Estimates, from a fitted model

Columns: ML-estimated atomic volume Ω [Å^3]; ML-estimated microhardness [GPa]; ML-estimated shear modulus G [GPa]; ML-estimated bulk modulus B [GPa]
ScZrO3F: 11.9 9.4 74 153
SmKH4P2O9: 11.7 2.82 22.3 41.9
P21/c SC4NClF8O2: 14.1 1.19 4.48 9.1
TmH2BrO2: 12.6 2.22 29.9 56
P212121 SmCsSiSe4: 31 2.02 12.0 21.3
Ti6Br4O2: 18.4 4.35 32.8 51
CeInSi2: 22 4.09 40.3 76
Ba6TaNbS8: 28 2.86 24.6 48.7
ReGe3Br5: 28 1.21 8.9 16.7
NaCuHg2Se4: 25 0.77 13.6 37.6
CaNi4Pb: 15.1 4.74 43.7 118
TlPH3O3F: 13.3 1.43 8.5 18.3
Ca3WP2Pb3O14: 14.4 3.94 30.4 70
AsTl: 29 1.27 20.2 49.3
Mg2.99Ca0.01NP: 14.7 8.0 76 93
Ca2Ho3MgSb5: 29 3.16 32.2 49.5
Fe(HS)3: 14.8 1.76 13.2 21.5
K3H3Nb8V5O35: 13.9 5.3 35.4 66
C9H7I2W: 13.9 2.03 6.8 13.0
CaZn2(VO4)2: 13.1 5.2 32.8 78
CoC3TiBrO3: 18.1 4.44 14.7 22.0
HVO2: 8.7 9.5 68 131
TiBr3.68F0.32: 34 0.92 4.49 7.7
Ag6BOF5: 14.5 1.63 11.7 61
Cr2Se: 15.2 3.55 35.6 91
TlS3: 25 0.65 9.4 17.9
P-31m Ta10Al6N: 16.0 10.7 105 196
H4Br6Se9O4: 23 1.01 6.7 12.5
Sr2YbB2ClO6: 14.2 7.1 41.0 85
Zr5.98Hf0.02Ge5: 18.8 8.3 83 133
PbPO2: 16.6 2.88 22.6 40.4
Eu0.18Ba0.82O: 20 4.46 37.6 79